Ba8Tm6Sc9Te9 (P6_3/mmc) was studied in ML-r2SCAN+rVV10, where its C44 equals 26.1 GPa. Within ML-r2SCAN+rVV10, CdCr2Te2 (P-4m2) is found to have a C44 of 13.6 GPa.